Surrogate-model predictions for known or invented materials (not calculations).

Compound  Space group  Case  Functional  Remark  Result
Y2CuBBi  P6_3/mmc  -  ML-HSE06 hybrid DFT  -  estimated band-gap energy 0.00 eV
Sr2LaYS5  P-1  -  ML-r²SCAN and r²SCAN+rVV10  -  high-frequency relative permittivity 5.14
Ti2TaO6  P2_1/c  -  ML-HSE06 hybrid DFT  without LO-TO splitting  top zone-centre optical mode 836 cm^-1
BeAuTa  Pnma  (121) facet  ML-r2SCAN meta-GGA  -  vacuum work function 4.77 eV